Estimates, from a fitted model

ML-estimated Debye temperature θ_D [K]:
NaBi2 123
Pd0.03Ni0.97Si 487
AlCu2GeP 330
V0.12Ta0.88 (Im-3m) 253
Nb2TlO 252
SnBi 144
CdPdMoO6 357
LaRu4In12 248